Machine-learning estimates, not calculations

{"compound": "magnesium(0001) [P63/mmc] on a dicesium trisulfide (010) [Cmc21] substrate", "method": "ML-r2SCAN+rVV10", "remark": "this method failed a lab check: work of separation", "work of separation [J m-2]": 0.32}
{"compound": "platinum(110) [Fm-3m] on a lanthanum yttrium oxide (110) [Pnma] substrate", "method": "ML-r2SCAN+rVV10", "remark": "this method failed a lab check: work of separation", "work of separation [J m-2]": 1.81}
{"compound": "tungsten(100) [Pm-3n] on a LuRh2(100) [Fd-3m] substrate", "method": "ML-r2SCAN+rVV10", "work of separation [J m-2]": 5.93}
{"compound": "magnesium oxide (100) [Fm-3m] on a SnF3(100) [Fm-3m] substrate", "method": "ML-r2SCAN+rVV10", "work of separation [J m-2]": 0.55}
{"compound": "PdCoO2(0001) [R-3m] on a Ti2GaC(0001) [P63/mmc] substrate", "method": "ML-r2SCAN+rVV10", "work of separation [J m-2]": 7.02}
{"compound": "Ti2InN(0001) [P63/mmc] on a Co2MnSi(111) [Fm-3m] substrate", "method": "ML-r2SCAN+rVV10", "work of separation [J m-2]": 4.91}
{"compound": "TiTc(100) [Pm-3m] on a dihafnium sulfide (0001) [P63/mmc] substrate", "method": "ML-r2SCAN+rVV10", "work of separation [J m-2]": 5.57}
{"compound": "BiTi8O7(010) [Cmmm] on a Ti3AlC(111) [Pm-3m] substrate", "method": "ML-r2SCAN+rVV10", "work of separation [J m-2]": 2.7}
{"compound": "Ta3B2(100) [P4/mbm] on an yttrium platinum antimonide (110) [F-43m] substrate", "method": "ML-r2SCAN+rVV10", "remark": "this method failed a lab check: work of separation", "work of separation [J m-2]": 2.84}
{"compound": "diiridium phosphide (110) [Fm-3m] on an yttrium hexaboride (110) [Pm-3m] substrate", "method": "ML-r2SCAN+rVV10", "work of separation [J m-2]": 4.2}
{"compound": "magnesium(0001) on top of rhenium diboride (10−10)", "method": "ML-r2SCAN+rVV10", "remark": "this method has passed no lab check, and failed one on pairs that react", "work of separation [J m-2]": 3.05}
{"compound": "tungsten mononitride (0001) [P-6m2] on a molybdenum(110) [Im-3m] substrate", "method": "ML-r2SCAN+rVV10", "work of separation [J m-2]": 7.01}